Task: estimate the ML-r2SCAN result for the (331) surface of SrRu2 in Fd-3m.
Answer: work function 2.63 eV

Task: estimate the ML-r2SCAN+rVV10 with HSE06 band edges result for a bcc lithium(100) contact on palmierite-type Ba₃P₂O₈(0001) (remark: this method failed a lab check).
Answer: electron barrier 1.66 eV

Task: estimate the ML-r2SCAN result for amorphous Co92Ta8 (remark: a learned potential made the glass).
Answer: formation energy 0.09 eV/atom

Q: What does ML-r2SCAN+rVV10 give for AgMg(110) on MoSi-ended Mo5Si3(110) (W5Si3 structure) (remark: this method failed a lab check)?
A: The work of separation is 2.59 J/m².

Task: estimate the ML-r2SCAN result for the (110) facet of Al1 Nb1 W2 in Fm3̄m, cubic.
Answer: surface energy 2.22 J/m²

Q: What does ML-r2SCAN+U give for Fe1 Mo2 Na1 O15 P3 in P2/m, monoclinic?
A: The energy of formation is -2.22 eV per atom.

Task: estimate the ML-r2SCAN result for Ag2 Ge1 Mg1 S1 Se3 in Cm, monoclinic.
Answer: static permittivity 9.7

Q: What does ML-r2SCAN+rVV10 give for Hg1 S1 Sr1 in P3m1, trigonal?
A: The mean electron mass is 0.40 electron masses.

Task: estimate the ML-r2SCAN result for a neutral N monovacancy (V_{N}) in Hf1 N2 Ti2 in Immm, orthorhombic (N-rich).
Answer: defect formation energy 4.26 eV

Q: What does ML-r2SCAN+rVV10 give for melt-quenched amorphous hafnium silicon zirconium oxynitride (Si/(Hf+Si+Zr) = 0.27, Zr/(Hf+Si+Zr) = 0.09, N/(N+O) = 0.19) (remark: a learned potential made the glass)?
A: The Young's modulus is 136 GPa.

Q: What does ML-r2SCAN give for the (011) facet of As1 N1 Sc3 in Cmcm, orthorhombic?
A: The surface energy is 1.34 J/m².

Task: estimate the ML-r2SCAN result for CsK3Ba4Zr4Nb4O24 in P-43m.
Answer: bulk modulus 167 GPa

Q: What does ML-r2SCAN+rVV10 give for BL RhSe₃ (remark: this method failed a lab check)?
A: The work of separation is 0.550 J/m².

Q: What does ML-r2SCAN give for Ge2 Se14 Y6 Zn1 in P3, trigonal?
A: The energy of formation is -1.57 eV per atom.

Task: estimate the ML-r2SCAN result for Ga at infinite dilution in Zr in P6/mmm, hexagonal.
Answer: heat of solution from its element -0.85 eV

Task: estimate the ML-r2SCAN+U+rVV10 result for NaSr7Cd7Fe2Br36 in P21.
Answer: hole mass 7.8 m_e

Task: estimate the ML-r2SCAN+rVV10 result for cubic sodium chloride (100) grown on silica(100) (I4̄2d) (remark: this method failed a lab check).
Answer: work of separation 1.03 J/m²

Q: What does ML-HSE06 give for the (001) facet of Mg3 S2 Se1 in Immm, orthorhombic (from the bulk band edges)?
A: The ionization potential is 5.77 eV.

Task: estimate the ML-r2SCAN with hybrid band edges result for an a-Al₀.₇Ga₀.₃O₁.₅/ML tungsten diselenide gate stack (remark: a learned potential made the glass; this method failed a lab check).
Answer: electron barrier 0.51 eV

Task: estimate the ML-r2SCAN result for Mn at infinite dilution in Mg in P4₁32, cubic.
Answer: heat of solution from its element 0.39 eV

Q: What does ML-HSE06 on a learned potential's paths give for K vacancy diffusion in K2 Se3 in Cmc2₁, orthorhombic (ion charge: 1, path: the easiest)?
A: The migration barrier is 0.36 eV.

Task: estimate the ML-r2SCAN result for Zn2GaCr3Se8 in P21.
Answer: hole mass 1.34 m_e

Q: What does ML-r2SCAN give for AcCaPuO6 in P312?
A: The mean electron mass is 18.7 electron masses.

Q: What does ML-r2SCAN give for the (102̄) facet of La1 O9 Ta3 in P2₁/m, monoclinic (from the bulk band edges)?
A: The ionization potential is 7.28 eV.